Rough figures, taken from calculations and perturbed at random

Compound; Symmetry; Case; Theory; Remark; Result
quartz (SiO2); P3221; vacant O site adjacent to one Mg atom in place of a host Si atom; approximate HSE06; -; +1/0 thermodynamic level (from VBM) 1.7 eV
monoclinic HfO2; P21/c; substitutional S on the O site immediately neighbouring a single Li interstitial; approximate HSE06; "some electrons of S_O–Li_i(0) may be the host's own; some electrons of S_O–Li_i(-1) may be the host's own; a level of S_O–Li_i may be missing"; transition level above valence band (0/-1) 4.89 eV
4H-SiC; -; first-neighbour pair formed by B on the Si sublattice and S on the C sublattice; approximate HSE06; -; complex binding energy for total charge 0 1.3 eV
α-Al2O3; R-3c; Hf_Al-N_O complex; approximate HSE06; Hf_Al–N_O(+4) may not be converged; transition level for +4/+2 relative to the VBM 0.16 eV
ZB GaAs; -; O substituting for As beside Mg replacing a Ga atom; approximate HSE06; the host may rearrange around O_As(-1); binding energy (Fermi level at the conduction band's bottom) 0.35 eV
TaC; Fm-3m; Ga migration by the vacancy mechanism, rock-salt, on Ta's site, paired with a vacancy of Ta; approximate r2SCAN; The lowest form has the vacancy as far from the guest as the definition allows, so they may repel, and be kept together only by the definition; activation energy for migration (in all three dimensions) 4.7 eV
wurtzite AlN; -; S substituting for N next to a Si_Al substitution; approximate HSE06; -; E_B (neutral) 1.47 eV
HfZrO4; Pc; La on Zr's site next to N on O's site, an ordered alloy; approximate HSE06; "the host may rearrange around La_Zr–N_O(+6); La_Zr–N_O(+6) may not be converged; the host may rearrange around La_Zr(+1); the host may rearrange around N_O(+5); N_O(+5) may not be converged"; binding energy (positive if they attract) (La_Zr(+1) + N_O(+5) → La_Zr–N_O(+6)) 1.5 eV